Surrogate-model predictions for materials that may not exist (not first-principles results):

compound & symmetry & theory & r2SCAN-calculated average linear thermal expansivity at T = 300 K [ppm/K] \\
\hline
LiIn2GaF6 & Fm-3m & ML-r2SCAN, quasi-harmonic to first order & 34 \\